According to ML-DFT-r2SCAN, a neutral palladium monovacancy in Pa5Pd3N [P6_3/mcm] (under palladium-rich conditions) has a formation energy of 2.4 eV.
At the ML-DFT-r2SCAN level, a neutral Fe vacancy in W3Fe [Fm-3m] (Fe-rich) shows a formation energy of 1.9 eV.
According to ML-DFT-r2SCAN, a neutral thallium monovacancy in TlLaTeSe [F-43m] (under thallium-rich conditions) has a formation energy of 1.0 eV.
According to ML-DFT-r2SCAN, a neutral lithium monovacancy in LiAcUO5 [C2/c] (under lithium-rich conditions) has a formation energy of 4.9 eV.
According to ML-DFT-r2SCAN, a neutral nitrogen monovacancy in ScMoN2 [P6_3/mmc] (under nitrogen-rich conditions) has a formation energy of 1.6 eV.
At the ML-DFT-r2SCAN level, a neutral O vacancy in SrWO4 [I41/a] (O-rich) shows a formation energy of 5.7 eV.
At the ML-r²SCAN+rVV10 level, a neutral Ca vacancy in Ca3Al4 [Immm] (Ca-rich) shows a formation energy of 2.1 eV.
At the ML-DFT-r2SCAN level, a neutral N vacancy in Ti4ZrN4 [I4/m] (N-rich) shows a formation energy of 3.8 eV.
According to ML-DFT-r2SCAN, a neutral lanthanum monovacancy in La2Zn [Pnma] (under lanthanum-rich conditions) has a formation energy of 1.7 eV.
According to ML-DFT-r2SCAN, a neutral O vacancy in AlBO3 [R-3c] (O-rich) has a formation energy of 7.2 eV.
According to ML-DFT-r2SCAN, a neutral In vacancy in In6IrO12 [R-3] (In-rich) has a formation energy of 7.2 eV.
According to ML-DFT-r2SCAN, a neutral N vacancy in Al5Zn2Sn3N5 [R-3m] (N-rich) has a formation energy of 4.1 eV.